Machine-learning estimates (not first-principles results)

formula; space group; system; functional; remark; donor level (0/+) above Ev [eV]
SrZrZnSnO6; Cmcm, orthorhombic; zirconium self-interstitial; ML-hybrid DFT (HSE06); further charges may be stable; 4.13
YMgAuO3; P63mc, hexagonal; gold monovacancy; ML-DD-RSH-CAM; further charges may be stable; 0.56
EuMg2Bi2; P-3m1, trigonal; bismuth monovacancy; ML-r2SCAN+rVV10 with HSE06 band edges; further charges may be stable; 0.62
CdZn4Se5; I-4m2, tetragonal; substitutional aluminum impurity at the zinc site; ML-r2SCAN with HSE06 band edges; further charges may be stable; 2.08
Bi2OS2; P4/nmm, tetragonal; oxygen monovacancy; ML-r2SCAN+rVV10 with HSE06 band edges; further charges may be stable; 1.25
copper aluminum oxide; P63/mmc, hexagonal; substitutional cobalt impurity at the copper site; ML-r2SCAN with HSE06 band edges; further charges may be stable; 1.04
ZnAlON; Pmc21, orthorhombic; substitutional scandium impurity at the aluminum site; ML-DD-RSH-CAM; further charges may be stable; 0.78
strontium pyrovanadate; C2/m, monoclinic; substitutional molybdenum impurity at the vanadium site; ML-r2SCAN with HSE06 band edges; further charges may be stable; 3.80
KCu4AsS4; P21; Br on S's site; ML-hybrid DFT (HSE06); further charges may be stable; 0.96
columbite-type zinc metavanadate; -; substitutional silver impurity at the zinc site; ML-r2SCAN with HSE06 band edges; further charges may be stable; 1.17
calcium sulfate; R3m, rhombohedral; calcium self-interstitial; ML-hybrid DFT (HSE06); further charges may be stable; 5.04
HfAs8O18; C2/c; Br on O's site; ML-DD-RSH-CAM; further charges may be stable; 3.99
Zn2SnO4; Imma; Cl on O's site; ML-r2SCAN with HSE06 band edges; further charges may be stable; 2.78
ZnSnSb2; P43; interstitial Sn; ML-r2SCAN+rVV10 with HSE06 band edges; further charges may be stable; 0.40
La2GaN3; C2/c, monoclinic; substitutional zirconium impurity at the lanthanum site; ML-r2SCAN with HSE06 band edges; further charges may be stable; 2.51
thallium gallium disulfide; I-42d, tetragonal; gallium antisite on the sulfur site; ML-DD-RSH-CAM; further charges may be stable; 1.65